Calculated results with some random noise added

compound; space group; case; functional; remark; result
monoclinic hafnium oxide; -; complex of C replacing O and Y replacing Hf; approximate HSE06; "C_O–Y_Hf(+5) has rearranged away from the named sites; C_O–Y_Hf(+5) may not be converged"; transition level ε(+5/+3) measured from the VBM 2.05 eV
silicon; -; complex of substitutional S and Cl at an interstitial site; approximate HSE06; "the host may rearrange around S_Si–Cl_i(-1); at or just beyond a band edge in HSE06"; transition level ε(0/-1) measured from the VBM 1.2 eV
3C-silicon carbide; F-43m; complex of B replacing Si and a Si monovacancy; approximate HSE06; "B_Si–v_Si(+1) can rearrange into a lower defect; B_Si–v_Si(0) can rearrange into a lower defect; B_Si–v_Si can rearrange into a lower defect; at or just beyond a band edge in HSE06"; transition level ε(+1/0) measured from the VBM -0.68 eV
beta-gallium oxide; -; complex of Hf replacing Ga and an O interstitial; approximate HSE06; -; transition level ε(+1/-1) measured from the VBM 2.65 eV